README: all listed values are machine-learned estimates of what the stated method would give and should not be cited as calculations or measurements. Some random noise has been added.

The binding energy of the complex (positive = bound) for neutral defects obtained with ML-estimated HSE06 for vanadium at an interstitial site neighboring an As dopant on a Ga site in 3C-GaP is 1.3 eV.
With ML-estimated r2SCAN+rVV10, the relaxed film-substrate work of separation for Ni (111) bonded to Al2O3 (100) (β-gallia type) with nitrogen at an areal density of 2.0 nm^-2 in between (remark: this method failed a lab check: a work of adhesion's change between two substrates) is 0.8 J m⁻².
If you need the segregation energy per atom (most stable interface position minus a position inside the semiconductor) for one fluorine atom in an interstitial position at an interface site in the a-Y2O3/Si (001) stack (remark: an idealized interface; a learned potential made the glass), ML-estimated r²SCAN gives -2.9 eV.
What does ML-estimated r²SCAN give for the segregation energy (best interface site versus semiconductor bulk, negative values favour pile-up) of an interstitial boron atom at the plane of contact between VCoSi (relaxed from COD 8102916) and SiGe (110) (remark: an idealized interface)? -4.03 eV.
Using ML-estimated r²SCAN, we find that the segregation energy (minimum dopant energy over interface sites minus its energy within the semiconductor) for iron at an interstitial site at the plane of contact between a-Tm0.7Al0.3O0.91N0.39 and SiGe3 (001) (remark: an idealized interface; a learned potential made the glass) is -2.1 eV.
With exchange and correlation described by ML-estimated HSE06, the sequential binding energy (energy with which the preformed neutral cluster holds one further neutral interstitial) for interstitial chromium bound to the dopant-decorated vacancy P4V in silicon (Si) is 2.2 eV.
